Formula, Space group, Method, Elastic modulus c12 [GPa]
ScMg3Cu8, P3m1, ML-DFT-r2SCAN, 80
Mn5GaSe8, F-43m, ML-DFT-r2SCAN, 60